Predictions of a model fitted to DFT.

[ML-r²SCAN with HSE06 band edges] Cd4ZnS5 (R3m), Y on Cd's site (remark: further charges may be stable): (0/+) thermodynamic transition level above the valence band edge = 2.14 eV